- BaNaGe4Au2 (P4mm): ML-r²SCAN reflectance (dip in reflectance) 45.6 %
- Ru3Zn5Ca2 (P-4m2, No. 115): ML-r²SCAN reflectance (dip in reflectance) 49.9 %
- Mg2ZrZn4 (Immm): ML-r²SCAN reflectance (dip in reflectance) 56.6 %
- LaRhNb4Si2 (P4/mmm): ML-r²SCAN reflectance (dip in reflectance) 51.6 %
- Na9Sn4 (P63/mmc): ML-r²SCAN reflectance (dip in reflectance) 38.7 %
- CuWRhPt (Pmmm): ML-r²SCAN reflectance (dip in reflectance) 60.2 %
- SnNb2B2 (Pmmn, No. 59): ML-r²SCAN reflectance (dip in reflectance) 47.1 %
- ZrZn2Ni (P63/mmc, No. 194): ML-r²SCAN reflectance (dip in reflectance) 46.4 %